ML estimates for possibly hypothetical materials.

With ML-r2SCAN+rVV10 shifted to the HSE06 gap, we obtain for C6H20I4B2O2Pb [P21/c] a real refractive index (589 nm) of 2.1.

Calculations on C6H6SnCl2N4 [#14] with ML-r2SCAN+rVV10 shifted to the HSE06 gap yield a real refractive index (589 nm) of 1.9.

Calculations on Ga2Ge2O7 [#227] with ML-r2SCAN shifted to the HSE06 gap yield a real refractive index (589 nm) of 2.0.

Calculations on SrV2O5 [#59] with ML-r2SCAN+U yield a real refractive index (589 nm) of 2.2.

With ML-r2SCAN shifted to the HSE06 gap, we obtain for Sr3Ir2H12 [#164] a real refractive index (589 nm) of 2.0.

With ML-r2SCAN+rVV10 shifted to the HSE06 gap, we obtain for Cs2ZnBiH [Pc] a real refractive index (589 nm) of 3.2.

With ML-r2SCAN+rVV10 shifted to the HSE06 gap, we obtain for Sr6As3N [#148] a real refractive index (589 nm) of 3.1.

Calculations on La2TbTiO6 [#11] with ML-r2SCAN+U shifted to the HSE06 gap yield a real refractive index (589 nm) of 2.2.

With ML-r2SCAN+U shifted to the HSE06 gap, we obtain for Ca3Th3VInB6O21 [#19] a real refractive index (589 nm) of 1.8.

With ML-r2SCAN shifted to the HSE06 gap, we obtain for RaSnBr6 [#148] a real refractive index (589 nm) of 2.1.

Calculations on BaPr2Y2O7 [#136] with ML-r2SCAN shifted to the HSE06 gap yield a real refractive index (589 nm) of 2.0.

Calculations on Al2FeSbO7 [#74] with ML-r2SCAN+U shifted to the HSE06 gap yield a real refractive index (589 nm) of 2.0.

Calculations on Lu3CrSe6 [#58] with ML-r2SCAN shifted to the HSE06 gap yield a real refractive index (589 nm) of 3.5.

Calculations on KRuP2O7 [#14] with ML-r2SCAN+U shifted to the HSE06 gap yield a real refractive index (589 nm) of 1.8.

Calculations on Al7In8GaO24 [#99] with ML-r2SCAN shifted to the HSE06 gap with spin–orbit coupling yield a real refractive index (589 nm) of 1.9.

With ML-r2SCAN shifted to the HSE06 gap, we obtain for NaCaZrF7 [#25] a real refractive index (589 nm) of 1.5.

With ML-r2SCAN+rVV10 shifted to the HSE06 gap, we obtain for ordered Cd0.75Hg0.25S [#121] a real refractive index (589 nm) of 2.6.

With ML-r2SCAN+rVV10 shifted to the HSE06 gap, we obtain for LaInS2 [#166] a real refractive index (589 nm) of 3.0.

With ML-r2SCAN shifted to the HSE06 gap, we obtain for Rb2MoSe4 [#12] a real refractive index (589 nm) of 3.2.

With ML-r2SCAN+rVV10 shifted to the HSE06 gap, we obtain for Tl3Ru2Cl9 [P63/mmc] a real refractive index (589 nm) of 2.3.

Calculations on SrCaMg2Pd2O8 [#119] with ML-r2SCAN+U shifted to the HSE06 gap yield a real refractive index (589 nm) of 2.8.

With ML-r2SCAN+U shifted to the HSE06 gap, we obtain for Rb2NaUBr8 [P-1] a real refractive index (589 nm) of 1.9.

Calculations on La2S2ICl [#25] with ML-r2SCAN+rVV10 shifted to the HSE06 gap yield a real refractive index (589 nm) of 2.3.

With ML-r2SCAN shifted to the HSE06 gap, we obtain for Rb3BiF7 [Cm] a real refractive index (589 nm) of 1.5.

Calculations on Cs3Y2WO6 [#12] with ML-r2SCAN shifted to the HSE06 gap yield a real refractive index (589 nm) of 2.2.

With ML-r2SCAN+rVV10 shifted to the HSE06 gap, we obtain for Tl3Sc2YSe6 [#12] a real refractive index (589 nm) of 3.2.

Calculations on SrMg2Ga2N4 [P4/m] with ML-r2SCAN shifted to the HSE06 gap yield a real refractive index (589 nm) of 2.4.

Calculations on K2Na3Al3Sb2As10O35 [#167] with ML-r2SCAN shifted to the HSE06 gap yield a real refractive index (589 nm) of 1.7.

Calculations on Cu2La2MgHf3O12 [#14] with ML-r2SCAN shifted to the HSE06 gap yield a real refractive index (589 nm) of 2.1.

With ML-r2SCAN+rVV10 shifted to the HSE06 gap, we obtain for Cs2NbI5Cl [#107] a real refractive index (589 nm) of 2.3.

With ML-r2SCAN shifted to the HSE06 gap with spin–orbit coupling, we obtain for Cs2Bi(IO3)5 [#39] a real refractive index (589 nm) of 2.0.

With ML-r2SCAN shifted to the HSE06 gap, we obtain for Th(AsO4)Br [#12] a real refractive index (589 nm) of 1.9.